We used a machine-learned model to estimate what the named method would give for every value below; these are not calculations or measurements. Some random noise has been added.

Estimated work of separation for Sc(0001) bonded to TaN-ended ε-TaN-type TaN(0001) with 8.6 C atoms per square nanometre in between (remark: not checked against measurements) (ML-predicted r2SCAN): 1.3 J/m2.
Modelling the Na(110)/TiO2-ended SrTiO3(001) (cubic perovskite structure) interface after the addition of 1.3e15 B atoms per square centimetre (remark: not checked against measurements) with ML-predicted r2SCAN, one finds that the relaxed film-substrate work of separation is 0.9 J/m².
If you need the neutral-state binding energy for an extra Ti atom between lattice sites adjacent to Bi occupying one O site in orthorhombic Si2N2O, ML-predicted HSE06 gives 3.9 eV.
For Cr(110)/bixbyite-type Y2O3(110) with 0.83 ML of S between film and substrate (remark: this method failed a lab check: a work of adhesion's change between two substrates), the relaxed work of separation (cost per unit area of detaching the film, with the impurity on the more favourable face) at the ML-predicted r2SCAN+rVV10 level of theory is about 0.7 J/m2.
For a system consisting of Mn at an interstitial site at the plane of contact between NiAs and SiGe(001) (remark: an idealized interface), the ML-predicted r2SCAN energy of segregation (dopant at the optimal interface site minus dopant in the semiconductor) is -2.2 eV.
